Estimated by a model fitted to DFT

{"compound": "β-Si3N4", "space_group": "P63/m", "system": "Ge on Si's site next to Sc on Si's site", "method": "ML-predicted HSE06", "binding energy E_b (neutral defects, energy released on pairing) [eV]": 0.02}
{"compound": "monoclinic Ga2O3", "system": "Mo-N pair (Mo(Ga)–N(O))", "method": "estimated HSE06", "binding energy E_b ((Mo(Ga)-N(O))^{••} from Mo(Ga)^{••} + N(O)^{×}, energy released on pairing) [eV]": 1.14}
{"compound": "3C-SiC", "space_group": "F-43m", "system": "B on C's site next to Sb on Si's site", "method": "ML-estimated HSE06", "binding energy E_b (Fermi level at the valence band maximum, energy released on pairing) [eV]": 0.43}
{"compound": "monoclinic ZrO2", "space_group": "P21/c", "system": "Ba on Zr's site next to interstitial Cu", "method": "ML-predicted HSE06", "binding energy E_b ((Ba(Zr)-Cu(i))^{•••} from Ba(Zr)^{•} + Cu(i)^{••}, energy released on pairing) [eV]": -0.08}